Estimated by a model fitted to DFT

ML-estimated r2SCAN run on GaP, Sb_i with charge 0, zinc-blende finished: energy barrier for diffusion (excluding formation) = 0.71 eV